Compound, Symmetry, Functional, Predicted electronic band gap [eV]
Sb7AsH4Br28, Fd-3m, ML-HSE06 hybrid DFT, 2.58
Ti3O3N2, Cmcm, ML-DD-RSH-CAM with spin-orbit coupling, 3.02
AgTa2Se2Sb4, C2/m, ML-HSE06 hybrid DFT, 0.00
Rb₂WNOF₅, I4mm, ML-HSE06 hybrid DFT, 4.45
bismuth metaphosphate, C222₁, ML-G0W0 with spin-orbit coupling, 7.29
Ba2ZrS4, P21/m, ML-HSE06 hybrid DFT, 3.46
Fr₂KScCl₆, Fm3̄m, ML-HSE06 hybrid DFT, 5.76
Rb₂TaNbF₁₂, Fd3̄m, ML-HSE06 hybrid DFT, 7.32